Estimates for ideal, clean interfaces

crystal  theory  interfacial work of separation [J/m^2]
V2O5(001) on top of Ag2GeS3(110)  estimated r2SCAN+rVV10  0.3